At the ML-DFT (r2SCAN) level, CdOsNa<sub>2</sub>H<sub>6</sub> (P-3m1, trigonal) shows a m<sub>h</sub> of 4.3 m₀.